Machine-learning estimates, not calculations

Crystal & Functional & Remark & Ideal work of separation [J m-2] \\
\hline
I4/mcm Mo2B(001) on Cmc21 Bi2GeO5(100) & estimated r²SCAN+rVV10 & this method failed a lab check: work of separation & 3.78 \\
Ta₄AlC₃(0001) grown on Zr₂Si(001) & estimated r²SCAN+rVV10 & - & 3.9 \\
Ti₃O(0001) grown on TiTe₂(0001) & estimated r²SCAN+rVV10 & - & 2.13 \\
Pnma PtSi(101) on Pnnm CaBr2(100) & estimated r²SCAN+rVV10 & this method failed a lab check: work of separation & 0.46 \\
YScO₃(100) grown on YF₃(010) & estimated r²SCAN+rVV10 & - & 1.44 \\
Pb(111) on TiO2-ended SrTiO3(001) (cubic perovskite structure) & estimated r²SCAN+rVV10 & this method failed a lab check: a work of adhesion's change between two substrates & 0.56 \\
Ta₂B(001) grown on ZrSi₂(010) & estimated r²SCAN+rVV10 & - & 5.36 \\
Ir(111) grown on Pd(100) & estimated r²SCAN+rVV10 & - & 4.27 \\
Al(001) coating on PdSi(011) & estimated r²SCAN+rVV10 & this method has passed no lab check, and failed one on pairs that react & 2.25 \\
CaAgAs(0001) grown on LuVO₄(100) & estimated r²SCAN+rVV10 & - & 1.02 \\
Pnma NiSi(001) on Fm-3m ScS(100) & estimated r²SCAN+rVV10 & - & 1.57 \\
P21/m ZrTe3(001) on Cmcm Fe3Al2Si4(010) & estimated r²SCAN+rVV10 & - & 1.43 \\
SrRuO₃(010) grown on SrGa₄(101) & estimated r²SCAN+rVV10 & - & 2.39 \\
P41212 Ti5Si4(001) on Pm-3m NbIr3(110) & estimated r²SCAN+rVV10 & - & 5.05 \\
hexagonal CdSe(101̄0) grown on ZnF₂(110) & estimated r²SCAN+rVV10 & - & 0.4 \\
Au(100) grown on AlSb(100) & estimated r²SCAN+rVV10 & this method failed a lab check: work of separation & 1.85 \\